ML-r²SCAN+rVV10 gives glassy Ti0.61Zr0.3Hf0.09O2 (remark: a learned potential made the glass) a density of 4.99 g/cm³. ML-r²SCAN+rVV10 predicts that glassy scandium barium oxynitride (Ba/(Sc+Ba) = 0.37, N/(N+O) = 0.18) (remark: a learned potential made the glass) has a density of 4.57 g/cm³. ML-r²SCAN+rVV10 predicts that glassy silicon aluminum yttrium oxynitride (Al/(Si+Al+Y) = 0.34, Y/(Si+Al+Y) = 0.28, N/(N+O) = 0.08) (remark: a learned potential made the glass) has a density of 3.53 g/cm³. ML-r²SCAN+rVV10 gives glassy Al0.5Ti0.32Ga0.18O1.66 (remark: a learned potential made the glass) a density of 3.78 g/cm³. ML-r²SCAN+rVV10 predicts that amorphous Ge47Sb19Si4S30 (remark: a learned potential made the glass) has a density of 4.46 g/cm³. ML-r²SCAN+rVV10 predicts that glassy P0.84Al0.16O2.34 (remark: a learned potential made the glass) has a density of 2.48 g/cm³. ML-r²SCAN+rVV10 gives glassy Sn0.68Al0.32O1.84 (remark: a learned potential made the glass) a density of 5.79 g/cm³. ML-r²SCAN+rVV10 gives glassy Ti0.4Hf0.31Sr0.29O1.71 (remark: a learned potential made the glass) a density of 5.74 g/cm³. ML-r²SCAN+rVV10 gives glassy Sn0.52In0.27Zn0.13Ta0.08O1.775 (remark: a learned potential made the glass) a density of 6.76 g/cm³. ML-r²SCAN+rVV10 gives amorphous La89Hf11 oxide (remark: a learned potential made the glass) a density of 6.56 g/cm³. ML-r²SCAN+rVV10 predicts that GeO<sub>2</sub>-doped HfO<sub>2</sub> glass (3 mol% GeO<sub>2</sub>) (remark: a learned potential made the glass) has a density of 9.39 g/cm³. ML-r²SCAN+rVV10 gives glassy Hf0.66Te0.2Zr0.09Ti0.05O2 (remark: a learned potential made the glass) a density of 7.85 g/cm³. ML-r²SCAN+rVV10 predicts that amorphous In53Al28Mg10Sn9 oxide (remark: a learned potential made the glass) has a density of 5.66 g/cm³. ML-r²SCAN+rVV10 gives glassy Al0.68Si0.23Ge0.09O1.66 (remark: a learned potential made the glass) a density of 3.11 g/cm³. ML-r²SCAN+rVV10 predicts that glassy Hf0.36In0.34Sn0.3O1.83 (remark: a learned potential made the glass) has a density of 7.71 g/cm³. ML-r²SCAN+rVV10 predicts that glassy lanthanum titanium hafnium oxynitride (Ti/(La+Ti+Hf) = 0.24, Hf/(La+Ti+Hf) = 0.15, N/(N+O) = 0.05) (remark: a learned potential made the glass) has a density of 6.26 g/cm³.